{"formula": "Os(0001) on CdF2(111) (fluorite structure)", "xc": "ML-r²SCAN+rVV10 with HSE06 band edges", "electron barrier [eV]": 0.74}
{"formula": "interface between Ag (001) and Ti-terminated orthorhombic perovskite-type CaTiO3 (010)", "xc": "ML-r²SCAN+rVV10 with HSE06 band edges", "electron barrier [eV]": 0.34}
{"formula": "interface between Ga (010) and rhombohedral perovskite-type LaAlO3 (10−10)", "xc": "ML-r²SCAN+rVV10 with HSE06 band edges", "electron barrier [eV]": 1.72}
{"formula": "Zn(0001) on HfSiO4(100) (zircon structure)", "xc": "ML-r²SCAN+rVV10 with HSE06 band edges", "electron barrier [eV]": 2.09}
{"formula": "interface between Co (0001) and fluorite-type ThO2 (110)", "xc": "ML-r²SCAN+rVV10 with HSE06 band edges", "electron barrier [eV]": 2.95}
{"formula": "interface between Al (001) and thortveitite-type Y2Si2O7 (110)", "xc": "ML-r²SCAN+rVV10 with HSE06 band edges", "electron barrier [eV]": 1.82}
{"formula": "interface between CuZn (110) and matlockite-type LaOCl (001)", "xc": "ML-r²SCAN+rVV10 with HSE06 band edges", "electron barrier [eV]": 2.13}
{"formula": "interface between Ni (001) and Mg-terminated cubic perovskite-type KMgF3 (001)", "xc": "ML-r²SCAN+rVV10 with HSE06 band edges", "electron barrier [eV]": 4.47}
{"formula": "Ga(010) on AlF3(11−20) (rhombohedral trifluoride structure)", "xc": "ML-r²SCAN+rVV10 with HSE06 band edges", "electron barrier [eV]": 2.17}
{"formula": "interface between CuAu (101) and fluorite-type ThO2 (111)", "xc": "ML-r²SCAN+rVV10 with HSE06 band edges", "electron barrier [eV]": 2.87}
{"formula": "interface between CuZn (110) and fluorite-type CeO2 (111)", "xc": "ML-r²SCAN+rVV10 with HSE06 band edges", "electron barrier [eV]": 0.82}
{"formula": "interface between Pd (111) and B-type pentoxide-type Nb2O5 (111)", "xc": "ML-r²SCAN+rVV10 with HSE06 band edges", "electron barrier [eV]": 0.99}
{"formula": "Fe(110) on Cu2O(111) (cuprite structure)", "xc": "ML-r²SCAN+rVV10 with HSE06 band edges", "electron barrier [eV]": 0.90}
{"formula": "interface between CuPd (110) and orthorhombic perovskite-type SrHfO3 (001)", "xc": "ML-r²SCAN+rVV10 with HSE06 band edges", "electron barrier [eV]": 2.55}
{"formula": "interface between Ni (111) and monazite-type LaPO4 (010)", "xc": "ML-r²SCAN+rVV10 with HSE06 band edges", "electron barrier [eV]": 3.64}
{"formula": "interface between Re (0001) and Ti-terminated orthorhombic perovskite-type CaTiO3 (010)", "xc": "ML-r²SCAN+rVV10 with HSE06 band edges", "electron barrier [eV]": 0.46}
{"formula": "Bi(0001) on PbWO4(101) (scheelite structure)", "xc": "ML-r²SCAN+rVV10 with HSE06 band edges", "electron barrier [eV]": 2.06}
{"formula": "interface between Y (0001) and ZrO2 (101) (tetragonal zirconia type)", "xc": "ML-r²SCAN+rVV10 with HSE06 band edges", "electron barrier [eV]": 0.93}
{"formula": "interface between Au (111) and SrO-terminated cubic perovskite-type SrTiO3 (001)", "xc": "ML-r²SCAN+rVV10 with HSE06 band edges", "electron barrier [eV]": 2.28}
{"formula": "interface between Ir (111) and paratellurite-type TeO2 (100)", "xc": "ML-r²SCAN+rVV10 with HSE06 band edges", "electron barrier [eV]": 2.24}
{"formula": "Pd(111) on ZnO(10−10) (wurtzite structure)", "xc": "ML-r²SCAN+rVV10 with HSE06 band edges", "electron barrier [eV]": 0.67}
{"formula": "interface between Ta (110) and scheelite-type LiYF4 (112)", "xc": "ML-r²SCAN+rVV10 with HSE06 band edges", "electron barrier [eV]": 3.61}
{"formula": "interface between CuZn (110) and zircon-type YPO4 (100)", "xc": "ML-r²SCAN+rVV10 with HSE06 band edges", "electron barrier [eV]": 3.56}
{"formula": "Cu(001) on Na2O(111) (antifluorite structure)", "xc": "ML-r²SCAN+rVV10 with HSE06 band edges", "electron barrier [eV]": 2.47}
{"formula": "interface between CuAu (101) and monoclinic tungsten trioxide-type WO3 (001)", "xc": "ML-r²SCAN+rVV10 with HSE06 band edges", "electron barrier [eV]": 0.32}
{"formula": "interface between Au (111) and rhombohedral perovskite-type LaAlO3 (11−20)", "xc": "ML-r²SCAN+rVV10 with HSE06 band edges", "electron barrier [eV]": 2.12}
{"formula": "Sn(100) on In2O3(11−20) (corundum structure)", "xc": "ML-r²SCAN+rVV10 with HSE06 band edges", "electron barrier [eV]": -0.65}
{"formula": "Fe(110) on LaInO3(001) (orthorhombic perovskite structure)", "xc": "ML-r²SCAN+rVV10 with HSE06 band edges", "electron barrier [eV]": 1.04}
{"formula": "Re(0001) on Li2SiO3(100) (lithium metasilicate structure)", "xc": "ML-r²SCAN+rVV10 with HSE06 band edges", "electron barrier [eV]": 3.11}
{"formula": "interface between CuPd (110) and rock salt-type CaO (001)", "xc": "ML-r²SCAN+rVV10 with HSE06 band edges", "electron barrier [eV]": 3.01}
{"formula": "interface between Bi (0001) and matlockite-type LaOBr (001)", "xc": "ML-r²SCAN+rVV10 with HSE06 band edges", "electron barrier [eV]": 1.56}
{"formula": "interface between Bi (0001) and In2O3 (01−12) (corundum type)", "xc": "ML-r²SCAN+rVV10 with HSE06 band edges", "electron barrier [eV]": 0.05}